Properties predicted by machine learning for possibly hypothetical materials.

Formula & Symmetry & Theory & Maximum longitudinal piezoelectric strain constant [pC/N] \\
\hline
Y6AgGe2S14 & P3m1 & ML-r²SCAN+rVV10 and r²SCAN & 29.4 \\
Y$_{3}$Cr$_{3}$SbO$_{14}$ & P4$_{2}$nm, tetragonal & ML-r²SCAN+U and HSE06 & 5.2 \\
CaNiF4 & Cmc21 & ML-r²SCAN+U and HSE06 & 14.0 \\
LaO2 & Pmc21 & ML-DFT (r2SCAN) & 5.8 \\
KYSiS$_{4}$ & P2$_{1}$, monoclinic & ML-r²SCAN+rVV10 and r²SCAN & 5.8 \\
CaIn$_{2}$As$_{2}$ (calcium indium arsenide) & Cmc2$_{1}$, orthorhombic & ML-r²SCAN+rVV10 and r²SCAN & 9.7 \\
MgInPS & R3m, rhombohedral & ML-DFT (r2SCAN) & 3.2 \\
Sm$_{2}$Be$_{2}$SiO$_{7}$ & P$\bar{4}$2$_{1}$m, tetragonal & ML-DFT (r2SCAN) & 2.4 \\
CaHgSi$_{2}$P$_{4}$ & I$\bar{4}$, tetragonal & ML-r²SCAN+rVV10 and r²SCAN & 18.5 \\
RbLaZrO4 & P-421m & ML-DFT (r2SCAN) & 1.8 \\
hexagonal cesium copper trichloride & P6$_{1}$22, hexagonal & ML-r²SCAN+rVV10 and HSE06 & 0.2 \\
Be$_{3}$Al$_{14}$As$_{9}$P$_{7}$ & P1, triclinic & ML-r²SCAN+rVV10 and r²SCAN & 0.6 \\
CaCd$_{3}$Se$_{4}$ (calcium cadmium selenide) & P$\bar{4}$3m, cubic & ML-r²SCAN+rVV10 and r²SCAN & 10.5 \\
V(AsO$_{3}$)(O$_{2}$) & Cc, monoclinic & ML-DFT (r2SCAN) & 15.0 \\
Ag3VO2Te2 & Cmm2 & ML-r²SCAN+rVV10 and r²SCAN & 14.8 \\
CaInPO & P6$_{3}$mc, hexagonal & ML-DFT (r2SCAN) & 11.7 \\
tetragonal AgInGeS₄ & #82 & ML-DFT (r2SCAN) & 7.1 \\
Zn$_{2}$CS$_{4}$ & I2$_{1}$2$_{1}$2$_{1}$, orthorhombic & ML-DFT (r2SCAN) & 1.2 \\
Y$_{4}$Zn$_{5}$Ga$_{2}$O$_{14}$ (yttrium zinc gallium oxide) & P1, triclinic & ML-DFT (r2SCAN) & 5.7 \\
Ag3VO2S2 & Cmm2 & ML-r²SCAN+rVV10 and r²SCAN & 16.5 \\
Sr$_{3}$Ti$_{2}$O$_{7}$ (strontium titanium oxide) & Fmm2, orthorhombic & ML-DFT (r2SCAN) & 45.0 \\
RaMgF$_{4}$ (radium magnesium fluoride) & Cmc2$_{1}$, orthorhombic & ML-r²SCAN+U and HSE06 & 10.0 \\
CaMgP$_{2}$S$_{6}$ & R3, rhombohedral & ML-r²SCAN+rVV10 and r²SCAN & 2.4 \\
ZnScSP & Cc & ML-DFT (r2SCAN) & 4.3 \\
Ca$_{2}$ZnP$_{2}$ (calcium zinc phosphide) & Cmc2$_{1}$, orthorhombic & ML-DFT (r2SCAN) & 19.4 \\
Mg$_{2}$BiNF$_{4}$ & R3c, rhombohedral & ML-DFT (r2SCAN) & 8.6 \\
NaSnCuH$_{6}$ (sodium tin copper hydride) & F$\bar{4}$3m, cubic & ML-DFT (r2SCAN) & 8.1 \\
CoAl$_{3}$O$_{6}$ (cobalt aluminum oxide) & R3, rhombohedral & ML-r²SCAN+U & 1.0 \\
CdInPS & R3m, rhombohedral & ML-DFT (r2SCAN) & 2.6 \\
ZnInAsS & R3m, rhombohedral & ML-DFT (r2SCAN) & 1.7 \\
BiSe2 & P21 & ML-r²SCAN+rVV10 and r²SCAN & 8.5 \\
Cd$_{4}$TeSe$_{2}$S & I$\bar{4}$2m, tetragonal & ML-r²SCAN+rVV10 and r²SCAN & 5.3 \\